Q: What does ML-r2SCAN+U give for orthorhombic Co3SeS2O12 [Imma, no. 74]?
A: The maximum local magnetic moment is 2.89 μB.

Task: estimate the ML-PBEsol result for monoclinic Ca2RuO4 [P21/c, no. 14].
Answer: Young modulus 133 GPa

Task: estimate the ML-r²SCAN result for Zr12TiIn3Ga4N8 [R3m].
Answer: interband contribution to ε2 at 5 eV 8.44

Q: What does ML-r2SCAN with HSE06 band edges give for a B self-interstitial in tetragonal BaB2C2 [I4/mcm, no. 140] (in the growth that favours it most) (remark: further charges may be stable)?
A: The formation energy E_f of the defect with charge +2 for a Fermi level at the top of the valence band is 1.84 eV.

Q: What does ML-r²SCAN give for Ba2Pd4GaGe3 [P-4m2]?
A: The opaque-surface solar absorptance α_sol is 35.0 %.

Q: What does ML-r2SCAN with HSE06 band edges give for antisite Si on the P sublattice in chalcopyrite-type BeSiP2 (remark: further charges may be stable)?
A: The (+/0) thermodynamic transition level below the conduction band edge is 1.64 eV.

Task: estimate the ML-r²SCAN result for CrNi3P4 [Pm].
Answer: cohesive energy with SOC 4.34 eV atom⁻¹

Q: What does ML-r²SCAN give for tetragonal Sc3Ta2P2N4 [I4/mmm, no. 139]?
A: The optical dielectric constant (real part, 633 nm) is 12.3.

Task: estimate the ML-r²SCAN result for monoclinic Mg2Ni2Ge3 [C2/m, no. 12].
Answer: reflectance at 450 nm 52.1 %

Q: What does ML-r²SCAN give for orthorhombic Y4B [Cmmm, no. 65]?
A: The elastic constant C44 is 28.3 GPa.

Task: estimate the ML-r2SCAN+rVV10 result for tetragonal Mn2ZrO4 [P4122, no. 91].
Answer: magnetization M 0.000 μB per atom

Q: What does ML-HSE06 give for orthorhombic Bi3NbS7 [C2221, no. 20]?
A: The refractive index (RI) is 3.54.

Q: What does ML-HSE06 give for a (101) slab of monoclinic RbGaAs2O7 [C2, no. 5] (from the bulk band edges)?
A: The electron affinity χ is 3.34 eV.

Q: What does ML-r²SCAN give for the neutral Hf vacancy in tetragonal Hf2Mg2Ag2AuZn [P-4m2, no. 115] (Hf-rich)?
A: The change in total magnetic moment is 0.01 μB.

Q: What does ML-r2SCAN + SOC give for monoclinic BaRhF5 [C2/c, no. 15]?
A: The r2SCAN band gap with spin-orbit coupling is 1.02 eV.

Q: What does ML-r²SCAN give for cubic TiCoPt [F-43m, no. 216]?
A: The modulus of the electron spin polarization P(EF) is 31.6 %.

Q: What does ML-r2SCAN, of the electrons alone, at long wavelengths give for monoclinic C13H22O2 [P21, no. 4]?
A: The refractive index (RI) is 1.571.

Task: estimate the ML-r2SCAN+U result for triclinic RbBaPbF5 [P1, no. 1].
Answer: electron effective mass along [001] 1.14 m_0

Q: What does ML-r²SCAN give for monoclinic Mn2ZnAu2 [C2/m, no. 12]?
A: The D(EF) is 0.331 per eV per atom.

Task: estimate the ML-r2SCAN + SOC result for Ac2SiAt2 [R-3m].
Answer: r2SCAN band gap with spin-orbit coupling 0.50 eV

Task: estimate the ML-r2SCAN shifted to the HSE06 gap result for monoclinic SrZnBr5 [C2/c, no. 15].
Answer: photon energy hν at the 1 per micron onset of direct absorption 1.74 eV

Task: estimate the ML-r²SCAN result for tetragonal Ru6Ga2C [P4/mmm, no. 123].
Answer: imaginary part of the dielectric constant at a wavelength of 633 nm 28.7

Task: estimate the ML-r2SCAN+rVV10 result for the AgMg(110)–WSi2(101) (molybdenum disilicide structure) interface.
Answer: equilibrium interfacial distance d0 2.02 Å

Task: estimate the ML-r²SCAN result for orthorhombic La2MgAlInGa [Pmmm, no. 47].
Answer: vibrational Helmholtz free energy at 298 K -41 meV atom⁻¹

Q: What does ML-r²SCAN give for Ca2GaAg2 [P4/mbm]?
A: The avg. Im ε_inter for λ from 800 to 2500 nm is 35.6.

Task: estimate the ML-r2SCAN+rVV10 result for cubic Na2MgSnSe4 [P-43m, no. 215].
Answer: vibrational Helmholtz free energy at 600 K -193 meV atom⁻¹

Task: estimate the ML-r2SCAN+rVV10 result for Ag2ZnSnTe2Se2 [C2] (at 300 K).
Answer: frequency at which the normalised accumulated lattice thermal conductivity reaches 50% 24.4 cm⁻¹

Q: What does ML-r2SCAN+rVV10 give for RbKSm2S4 [C2] (remark: 4f levels left out)?
A: The predicted smallest direct gap including spin–orbit coupling (SOC) is 2.64 eV.

Q: What does ML-r2SCAN+rVV10 give for monoclinic AgBiSnTe3 [P21/m, no. 11]?
A: The longitudinal sound velocity is 2.69 km/s.

Q: What does ML-r²SCAN give for hexagonal ScTa4S8 [P63/mmc, no. 194]?
A: The elastic constant C33 is 116 GPa.

Q: What does ML-PBEsol give for triclinic V4Sb7Se17 [P1, no. 1]?
A: The Young modulus is 39.5 GPa.

Task: estimate the ML-r²SCAN result for monoclinic KAsO3NH3 [P21/c, no. 14].
Answer: vibrational Helmholtz free energy at 200 K 148.3 meV atom⁻¹